Surrogate-model predictions

When a La–Na defect pair (La_Zr–Na_Zr) in monoclinic ZrO2 (P2_1/c) is calculated with ML-HSE06 (remark: shallow levels aren't counted), the (-1/-2) level relative to the valence band maximum is 1.14 eV.

When a N–F defect pair (N_O–F_i) in beta-Ga2O3 is calculated with ML-predicted HSE06 (remark: shallow levels aren't counted), the acceptor ionization energy (0/-1) is 2.58 eV.